ML-r²SCAN predicts that rhombohedral Fe8Co3Nb [#160] has a plasma frequency of 3.31 eV.

ML-HSE06 gives monoclinic Be2YRbF8 [#12] an electronic contribution to the dielectric constant of 1.88.

ML-r²SCAN predicts that the TiCr2–c-BN(001) interface has an interfacial energy γ of 2.99 J m-2.

an ML model of the study of adsorption in HSE06 (starting from r2SCAN's structures) gives the (110) surface of cubic CrMn2Ge [#216] a H adsorption energy (HSE06) of -0.75 eV.

ML-r2SCAN with hybrid band edges predicts that the amorphous Hf2N2O7/MoS2 monolayer interface (remark: a learned potential made the glass; this method failed a lab check) has a ΔEc (insulator minus the semiconductor) of 1.36 eV.

ML-r²SCAN predicts that the (001) surface of monoclinic Sb5Zn2Ga [#8] has a γ_surf of 0.34 J m-2.

ML-r2SCAN+rVV10 gives the (0001) surface of hexagonal Nb5Ge3Y [#193] a vacuum work function of 3.34 eV.

ML-r2SCAN+rVV10 with HSE06 band edges gives the C(Mg) defect in monoclinic Hg6Mg2As33P [#10] (remark: further charges may be stable) an ε(1+/0) − Ev of 0.30 eV.

ML-r²SCAN gives the Yb–AlN(000-1) interface an interfacial energy γ of 1.32 J m-2.

ML-r2SCAN on a learned potential's paths gives C vacancy hopping in cubic zirconium(IV) carbide [#225] (path: the easiest) an E_mig of 4.24 eV.

ML-HSE06 with spin-orbit coupling where it matters, over all directions gives cubic Ga15InN16 [#217] an effective mass of electrons of 0.197 m0.

ML-GW (G₀W₀@r2SCAN) predicts that monoclinic InCd2Be9MgSe13 [#4] has a predicted E_gap of 1.51 eV.

ML-HSE06+SOC predicts that the junction between AlAs1−xPx (x = 0.5625) and InP, pseudomorphic on GaAs(001) (remark: this method failed a lab check) has a valence-band offset (first layer minus the second layer) of -0.42 eV.

ML-r2SCAN+rVV10 predicts that InGaO3(10-12) grown on ferroelectric orthorhombic HfO2(110) (remark: this method failed a lab check) has a work of separation of 2.55 J m-2.

ML-r2SCAN+rVV10 gives MoSe2 monolayer/Cr(110) an energy per unit area to separate the interface into unrelaxed slabs of 1.64 J m-2.

ML-r2SCAN+rVV10 gives orthorhombic C6H12Cl2SnSe2 [#36] (remark: without LO-TO splitting) a top zone-centre optical mode of 3189 cm^-1.